intermetallic TiNb4Mo6 (space group Pmm2)
functional: ML-DFT-r2SCAN
crystal binding energy relative to isolated atoms: 5.95 eV per atom

Y7Te2Se6 (space group Fm-3m)
functional: ML-r2SCAN+rVV10
crystal binding energy relative to isolated atoms: 5.43 eV per atom

Na4BeGaGe4O13H (space group P1)
functional: ML-DFT-r2SCAN
crystal binding energy relative to isolated atoms: 4.70 eV per atom

intermetallic ZrCuZn (space group P-6m2)
functional: ML-DFT-r2SCAN
crystal binding energy relative to isolated atoms: 3.88 eV per atom

BeGe3 (beryllium germanide) (space group P-1)
functional: ML-DFT-r2SCAN
crystal binding energy relative to isolated atoms: 3.80 eV per atom

K2MgBeP2 (space group Ibam)
functional: ML-DFT-r2SCAN
crystal binding energy relative to isolated atoms: 2.99 eV per atom

C10H10I2Cu2As2 (space group P-1)
functional: ML-r2SCAN+rVV10
crystal binding energy relative to isolated atoms: 4.54 eV per atom

NiScNbO6 (nickel scandium niobium oxide) (space group P212121)
functional: ML-r2SCAN+rVV10
crystal binding energy relative to isolated atoms: 6.22 eV per atom